## Ca3BiAs (space group P21/c)
ML-r2SCAN shifted to the HSE06 gap + spin-orbit coupling results
onset of direct absorption at 10 per μm: 1.66 eV

## NaTmS2 (space group R-3m)
ML-r2SCAN shifted to the HSE06 gap results
onset of direct absorption at 10 per μm: 4.26 eV

## C10H6N6O3 (space group P-1)
ML-r2SCAN+rVV10 shifted to the HSE06 gap results
onset of direct absorption at 10 per μm: 3.38 eV

## Gd2CuB8O16 (space group P21/c)
ML-r2SCAN shifted to the HSE06 gap results
onset of direct absorption at 10 per μm: 6.80 eV